triclinic HfUWO8 in P-1
functional: ML-r2SCAN+rVV10
ε_s: 16.8

trigonal SrCdAsO in P-3m1
functional: ML-r²SCAN
ε_s: 13.3

triclinic Gd8Ga7AlO24 in P-1
functional: ML-r²SCAN
ε_s: 21.8

Li2Cs(NH2)3 in P42/m
functional: ML-r²SCAN
ε_s: 10.7

RhVO4 in I41/amd
functional: ML-r2SCAN and HSE06
ε_s: 12.3

monoclinic Rb2TeSe4 in C2/m
functional: ML-r²SCAN
ε_s: 14.0

rhombohedral TiLa2RuO6 in R3c
functional: ML-PBEsol+U
ε_s: 39.9

rhombohedral CuVO3 in R-3
functional: ML-r2SCAN+rVV10
ε_s: 35.0